Approximate values from a learned model for materials that may not exist (not calculations).

We ran ML-HSE06+SOC on the GaAs1−xPx (x = 0.1875)/In0.5Al0.1875Ga0.3125As heterojunction (substrate: GaAs(001)) (remark: this method failed a lab check) and found that its conduction band lineup (In0.5Al0.1875Ga0.3125As measured from GaAs0.8125P0.1875) is -0.31 eV.
We ran ML-r2SCAN+rVV10 on Y(0001)/MgO(110) (rock salt structure) (remark: this method failed a lab check) and found that its ideal work of separation (W_sep) is 2.26 J m-2.
When Pt2GaCrO8 (Cmmm) is calculated with ML-DFT (r2SCAN), the shear modulus G is 101 GPa.
We ran ML-r2SCAN with HSE06's shift on amorphous Y50La47Zr3 oxynitride with 44% N (remark: a learned potential made the glass; this method failed a lab check) and found that its estimated Tauc bandgap E_g is 2.83 eV.
We ran ML-DFT (r2SCAN) on SmBi2O4I (P4/mmm) (300 K) and found that its lattice thermal conductivity without isotope scattering is 5.6 W/m-K.
We ran ML-DFT (r2SCAN) on La16Ta4P5N15 (I4/m) and found that its bulk modulus K is 111 GPa.
We ran ML-DFT (r2SCAN) on ZrCuGe (zirconium copper germanide) (P6_3mc) and found that its estimated E_gap is 0.00 eV.
We ran ML-r2SCAN+rVV10 on Rb3NaMoS5 (P-42m) and found that its valence-band hole effective mass is 3.01 m0.
We ran ML-DFT (r2SCAN) on SrTi2O5 (strontium titanium oxide) (Pnma) and found that its ε(0) is 16.2.
When a film of CsPbBr3(100) [Pm-3m] on Ti3AlC2(0001) [P6_3/mmc] is calculated with ML-r2SCAN+rVV10 (remark: this method failed a lab check), the separation work is 2.45 J m-2.
We ran ML-r2SCAN+rVV10 on InYSe3 (indium yttrium selenide) (P2_1/c) and found that its shear modulus G is 19.8 GPa.
When Al4AuTeS2 (P2/m) is calculated with ML-DFT (r2SCAN), the bare plasma frequency ω_pl is 3.49 eV.
We ran ML-r2SCAN+rVV10 on a Td-MoTe2 contact to α-In2Se3 monolayer (octahedral In down) and found that its unrelaxed separation energy per unit area is 0.27 J m-2.
We ran ML-r2SCAN+rVV10 with HSE06 band edges on PbSe(100) [Fm-3m] with a ZnWO4(010) [P2/c] overlayer and found that its valence band lineup (ZnWO4 measured from PbSe) is -3.30 eV.
We ran ML-DFT (r2SCAN) on the Y-Co-In compound YCo2In (Fm-3m) and found that its shear modulus G is 55 GPa.
When the (110) surface of Sc2IrNi (Fm-3m) is calculated with ML-r2SCAN+rVV10, the surface energy σ is 1.82 J m-2.
When a native Se interstitial in CoV2Se4 (cobalt vanadium selenide) (C2/m) (at the defect's most favorable μ limit) is calculated with ML-r2SCAN with HSE06 band edges (remark: further charges may be stable), the E_form (E_F at midgap) is 2.67 eV.
When NaSnGe5 (sodium tin germanide) (P1) is calculated with ML-hybrid DFT (HSE06), the estimated E_gap is 0.37 eV.
When Be on Ge's site in Be2Ge2N3P (C2) is calculated with ML-r2SCAN with HSE06 band edges (remark: further charges may be stable), the transition level ε(0/-1) measured from the VBM is 0.38 eV.
When the Ag-Zn compound AgZn3 (R-3m) is calculated with ML-r2SCAN+rVV10, the shear modulus G is 43.1 GPa.
We ran ML-DFT (r2SCAN) on the Mg-Zn-Pt compound Mg3Zn22Pt11 (Cmmm) and found that its estimated E_gap is 0.00 eV.
We ran ML-DFT (r2SCAN) on H-terminated diamond(111) covered by HfN and found that its interface energy per unit area is 0.25 J m-2.
When SrSi (strontium silicide) (Cmcm) is calculated with ML-DFT (r2SCAN), the electrical resistivity at 300 K is 41.1 μΩ·cm.
We ran ML-r2SCAN, quasi-harmonic to first order on the Mg-Au compound MgAu4 (I4/m) and found that its direction-averaged linear expansion coefficient α_L(300 K) computed with the r2SCAN functional is 17.9 ppm/°C.
When an interstitial N atom in Ag2CuAsO4 (P1) is calculated with an ML model of the study of a defect (r2SCAN, against HSE06's band edges) (remark: further charges may be stable), the mid-gap defect formation energy in the most favourable chemical-potential limit is 3.68 eV.
We ran ML-DFT (r2SCAN) on crystalline CuNb on a-Al2O3, with 4.5 O/nm² at the interface (remark: a learned potential made the glass; this method failed a lab check) and found that its gate electrode EWF is 4.44 eV.
We ran ML-r2SCAN+rVV10 with HSE06 band edges on a Rh(110) contact to SnSe2 monolayer (remark: this method failed a lab check) and found that its Schottky barrier height for electrons is 0.26 eV.
When the Nb-Mo compound Nb3Mo13 (R-3m) is calculated with ML-DFT (r2SCAN), the bulk modulus K is 256 GPa.
We ran ML-HSE06+SOC on the InxAl1−xAs (x = 0.4375)/GaAs1−xSbx (x = 0.625) heterojunction (substrate: GaSb(001)) (remark: this method failed a lab check) and found that its conduction band lineup (GaAs0.375Sb0.625 measured from In0.4375Al0.5625As) is -0.15 eV.
When RuAl(110)/YAlO3(100) (orthorhombic perovskite structure) is calculated with ML-r2SCAN+rVV10 with HSE06 band edges, the Schottky barrier height for electrons is 3.28 eV.
When Si(001) covered by LaOs2, with In segregation is calculated with ML-r2SCAN with HSE06 band edges (remark: this method failed a lab check), the Schottky barrier height for electrons is 0.33 eV.
We ran ML-DD-RSH-CAM on an Al antisite on the N site in Ca3Al2N4 (calcium aluminum nitride) (C2/c) (remark: further charges may be stable) and found that its transition level ε(0/-1) measured from the VBM is 2.88 eV.